Estimates, from a fitted model

This thesis concerns As1 Ba1 Co1 O3 Sr2, which has an ML-estimated elastic constant c11 of 169 GPa. This thesis concerns TiSi0.0455C0.8645, which has an ML-estimated C11 of 494 gigapascals. The ML-estimated C11 characteristic of Mn4 Sn7 is 90 gigapascals. The material of interest, F13 Hg1 S2, has an ML-estimated elastic constant c11 of 13.7 GPa.